# Approximate values from a learned model for known or invented materials (not calculations)

Y₃Ru₂PdIn₃ (P-62m); ML-DFT-r2SCAN; worst-axis ρ0λ: 23.4 ×10⁻¹⁶ Ω m²
BaNpFe₂Sb₂ (P-3m1); ML-r²SCAN+rVV10; worst-axis ρ0λ: 161 ×10⁻¹⁶ Ω m²
Y₄Ru₂In₅ (P2/m); ML-DFT-r2SCAN; worst-axis ρ0λ: 25.2 ×10⁻¹⁶ Ω m²
YbTi₂Al₂₀ (R-3); ML-DFT-r2SCAN; worst-axis ρ0λ: 24.9 ×10⁻¹⁶ Ω m²
RuPdGaAl (Pmmm); ML-DFT-r2SCAN; worst-axis ρ0λ: 20.4 ×10⁻¹⁶ Ω m²
HfAg₆ (R-3m); ML-DFT-r2SCAN; worst-axis ρ0λ: 16.3 ×10⁻¹⁶ Ω m²
Ba2Mg8Zr15In3Bi3 (P-3m1); ML-DFT-r2SCAN; worst-axis ρ0λ: 110 ×10⁻¹⁶ Ω m²
Mn2P3Pt (Cmmm); ML-DFT-r2SCAN; worst-axis ρ0λ: 32.7 ×10⁻¹⁶ Ω m²